{"compound": "Cr2Ir2Ge9", "space_group": "Imm2", "method": "ML-DFT-r2SCAN", "estimated bandgap [eV]": 0.00}
{"compound": "Cu2GeTe3(010) deposited on GeS(100), coincidence cell 2", "method": "ML-r2SCAN+rVV10 with HSE06 band edges", "remark": "this method failed a lab check", "Ec − EF at the interface [eV]": 1.04}
{"compound": "Mg2Sn2As3P", "space_group": "C2", "method": "ML-r2SCAN+rVV10", "remark": "without LO-TO splitting", "top zone-centre optical mode [cm-1]": 341}
{"compound": "film of largely disordered Pd3Ni on a-ZrO2", "method": "ML-DFT-r2SCAN", "remark": "a learned potential made the glass; this method failed a lab check", "effective metal work function [eV]": 4.84}
{"compound": "ScNb5N3", "space_group": "Pmn21", "method": "ML-DFT-r2SCAN", "estimated bandgap [eV]": 0.00}
{"compound": "GaTaO4", "space_group": "P2/c", "system": "Ga migration by the vacancy mechanism, charge: 3, path: the easiest", "method": "ML-HSE06 on a learned potential's paths", "E_mig [eV]": 2.26}
{"compound": "RuAuAl2", "space_group": "P4/mmm", "system": "(110) surface plane", "method": "ML-DFT-r2SCAN", "work function Φ [eV]": 4.86}
{"compound": "InGaP (37.5% In)–InAlAs (31.25% In) heterointerface, strained to GaAs (001)", "method": "ML-HSE06+SOC", "remark": "this method failed a lab check", "valence-band edge of In0.375Ga0.625P above that of In0.3125Al0.6875As [eV]": -0.21}